Estimates for ideal, clean interfaces

Calculations on P63/mmc MgMoN2(10-12) covered by I-4 zinc gallium telluride (100) with ML-predicted r²SCAN+rVV10 yield a work of separation of 0.9 J/m².
Calculations on P21/c La2Si2O7(011) on R3m MoS2(0001) with ML-predicted r²SCAN+rVV10 yield a work of separation of 0.3 J/m².
With ML-predicted r²SCAN+rVV10, we obtain for P4/mmm CuAu(001) covered by Pm-3m MgAu(110) a work of separation of 2.6 J/m².
With ML-predicted r²SCAN+rVV10, we obtain for Pm-3m NdCd(110) on P63mc MoN(10-10) a work of separation of 3 J/m².
Calculations on Cmc21 bismuth metasilicate (110) covered by I4/mmm Gd2BiO2(001) with ML-predicted r²SCAN+rVV10 (remark: this method failed a lab check: work of separation) yield a work of separation of 2.8 J/m².
With ML-predicted r²SCAN+rVV10, we obtain for P3121 tellurium(10-10) covered by C2/m barium bismuthate (10-1) a work of separation of 0.7 J/m².
With ML-predicted r²SCAN+rVV10, we obtain for Pnma SrCaSi(001) covered by C2/c Cu6Sn5(110) (remark: this method failed a lab check: work of separation) a work of separation of 1.7 J/m².
Calculations on I4/mcm Cr5B3(001) covered by Fm-3m holmium monosulfide (100) with ML-predicted r²SCAN+rVV10 yield a work of separation of 3.1 J/m².